# Approximate values from a learned model for possibly hypothetical materials (not simulated directly)

| crystal | space group | method | energy of formation [eV per atom] |
|---|---|---|---|
| Li2SnGeTe4 | I-42m | ML-optB86b-vdW | -0.4 |